Estimated by a model fitted to DFT

| crystal | theory | remark | work of interfacial separation [J/m2] |
|---|---|---|---|
| fcc Co(110) deposited on hexagonal BeO(11-20) | ML-estimated r2SCAN+rVV10 | this method failed a lab check: work of separation | 0.88 |
| hexagonal LaZn₅(0001) deposited on tetragonal TiAl₃(001) | ML-estimated r2SCAN+rVV10 | - | 3.08 |